{"formula": "In0.89Sn0.08P0.03O1.57 glass", "xc": "ML-r2SCAN meta-GGA", "remark": "a learned potential made the glass", "ε(0)": 16}
{"formula": "silicon aluminum boron oxynitride glass (Si0.65Al0.3B0.05O0.498N0.885)", "xc": "ML-r2SCAN meta-GGA", "remark": "a learned potential made the glass", "ε(0)": 8}
{"formula": "aluminum yttrium calcium oxynitride glass (Al0.69Y0.18Ca0.13O1.098N0.225)", "xc": "ML-r2SCAN meta-GGA", "remark": "a learned potential made the glass", "ε(0)": 11}
{"formula": "B0.5Sc0.4Al0.1Ox glass", "xc": "ML-r2SCAN meta-GGA", "remark": "a learned potential made the glass", "ε(0)": 10}